Approximate values from a learned model for possibly hypothetical materials

We ran ML-r2SCAN+rVV10 on amorphous Hf–Al–Si–Ti–O (15.6 at.% Hf, 8.3 at.% Al, 8 at.% Si, 2.8 at.% Ti and 65.3 at.% O) (remark: a learned potential made the glass) and found that its formation energy is -3.38 eV/atom.

We ran ML-r2SCAN+rVV10 with HSE06 band edges on Gd2Sn2O7(110) contacted by Pd2Si(11-21) (remark: this method failed a lab check; 4f levels left out) and found that its electron barrier is 1.52 eV.

When the (11-1) surface of BaSi(PO4)2 (C2/m) is calculated with ML-r2SCAN+rVV10, the surface energy is 0.90 J/m².

We ran ML-r2SCAN with HSE06's shift on amorphous Zr53Hf31Al16 oxide (remark: a learned potential made the glass; this method failed a lab check) and found that its estimated Tauc gap is 5.24 eV.